crystal  space group  case  theory  remark  result
TiZn2Co6Ni4Pt3Rh2  Pm  -  ML-DFT-r2SCAN  -  K$_{0}$ 207 GPa
tetragonal Si2 Ti3  P4$_{2}$/mnm, No. 136  -  ML-DFT-r2SCAN  without LO-TO splitting  highest-frequency Γ mode without LO–TO splitting 465 1/cm
CdSnSb2  I-42d  -  ML-DFT-r2SCAN  -  G-modulus 20 GPa
hexagonal Al5 Mo5 Y6 Zn2  P-62m, No. 189  -  ML-DFT-r2SCAN  -  G-modulus 48 GPa
Nb(110) deposited on Ta$_{2}$O$_{5}$(111) (B-type pentoxide structure)  -  -  ML-r2SCAN+rVV10  this method failed a lab check  work of separation W$_{sep}$ 2.2 J m-2
trigonal Ag2 La1 Pd5  P-3m1, No. 164  (10-11) surface plane  ML-DFT-r2SCAN  -  γ$_{surf}$ 1.3 J m-2
tetragonal Co1 La6 Ru1 Sn2  I4/mmm, No. 139  -  ML-DFT-r2SCAN  -  Drude plasma frequency 3.0 eV
monoclinic Al1 In2 Ir3 Na6 S12  P2$_{1}$/c, No. 14  interstitial Ir (Ir$_\text{i}$) diffusion, ion charge: 1, path: the easiest  ML-r2SCAN on a learned potential's paths  -  E$_{mig}$ 1.2 eV
tetragonal Ca4 Mg1 O5  I-4, No. 82  -  ML-DFT-r2SCAN  -  κ$_{L}$ (avg., isotopically pure, 300 K, r2SCAN-BTE) 13 W m-1 K-1
rhombohedral ordered YSe$_{0.8}$Te$_{0.2}$  R-3m, No. 166  -  ML-r2SCAN+rVV10  -  formation energy from the elements -2.0 eV per atom
LiSr2IO6  Fm-3m  -  ML-DFT-r2SCAN  -  hole effective mass 2.1 m₀
Rb3FeF6  Cmmm  -  ML-r2SCAN+U and HSE06  -  clamped-ion dielectric permittivity ε(∞) 2.1
rhombohedral Pb1 Sn1 Te2  R3m, No. 160  Sb$_\text{Te}$ center, defect formation energy minimized over growth conditions  ML-r2SCAN+rVV10 with HSE06 band edges  further charges may be stable  formation energy for E$_{F}$ in the middle of the band gap 0.1 eV
cubic Al3 Co1  Fm-3m, No. 225  -  ML-DFT-r2SCAN  -  Drude plasma frequency 3.6 eV
tetragonal Ba3 F5 I1  P4/nmm, No. 129  -  ML-DFT-r2SCAN  -  m$_{e}$* 0.6 m₀
amorphous B57Si43 oxynitride with 12% N  -  -  ML-r2SCAN+rVV10  a learned potential made the glass  ΔE$_{form}$ -2.5 eV per atom
O-terminated diamond(001) with a LaSi$_{2}$ overlayer  -  -  ML-r2SCAN with HSE06 band edges  this method failed a lab check  Schottky barrier Φ$_{n}$ 3.3 eV
monoclinic Ca1 La1 Mg1 O6 Sb1  Pc, No. 7  -  ML-DFT-r2SCAN  -  m$_{e}$* 0.6 m₀
B–C–N glass (44 at.% B, 4 at.% C and 52 at.% N, ρ = 3.114 g/cm³)  -  -  ML-r2SCAN+rVV10  a learned potential made the glass  E 506 GPa
tetragonal ordered Hf$_{0.8}$Zr$_{1.2}$In$_{4}$C$_{5}$  P4/n, No. 85  -  ML-DFT-r2SCAN  -  mean linear CTE at 300 K 8 ×10⁻⁶ K⁻¹
monoclinic Ca2 O6  C2/m, No. 12  -  ML-DFT-HSE06  -  clamped-ion dielectric permittivity ε(∞) 2.7
orthorhombic Ir1 S1 Sb1 Se2  Pnma, No. 62  -  ML-HSE06+D3  -  estimated energy gap 1.1 eV
a-Ge$_{0.9}$Ga$_{0.1}$O$_{2.05}$/4H-SiC gate stack  -  -  ML-r2SCAN with hybrid band edges  a learned potential made the glass; this method failed a lab check  conduction band offset (insulator relative to the semiconductor) 0.0 eV
hexagonal Au5 Eu1  P6/mmm, No. 191  neutral V$_\text{Au}$ center, in the gold-rich limit  ML-DFT-r2SCAN  -  formation enthalpy 0.7 eV
Tl(0001) grown on InS(010)  -  -  ML-r2SCAN+rVV10  this method failed a lab check  work of separation W$_{sep}$ 0.8 J m-2
Ra5AgO6  C2/m  -  ML-DFT-HSE06  -  clamped-ion dielectric permittivity ε(∞) 4.7
triclinic Ba1 S8 Ta4  P-1, No. 2  -  ML-r2SCAN+rVV10  -  K$_{0}$ 59 GPa
orthorhombic Cr1 Cu3  Cmcm, No. 63  interstitial Cu (Cu$_\text{i}$) diffusion, path: the easiest  ML-r2SCAN on a learned potential's paths  -  E$_{mig}$ 0.1 eV
monoclinic Ba3 C4 N8 Na2  P2$_{1}$/c, No. 14  -  ML-DFT-r2SCAN  -  hole effective mass 4 m₀
monolayer α-In2Se3 (octahedral In down) on Ir(110)  -  -  ML-r2SCAN+rVV10 with HSE06 band edges  this method failed a lab check  Schottky barrier Φ$_{n}$ -0.3 eV
orthorhombic Ba2 La2 O5  Pnma, No. 62  -  ML-r2SCAN+rVV10  -  m$_{e}$* 0.7 m₀
Ge$_{0.72}$Y$_{0.28}$O$_{x}$ glass  -  -  ML-DFT-r2SCAN  a learned potential made the glass  estimated band gap E$_{g}$ including band-tail states 3.7 eV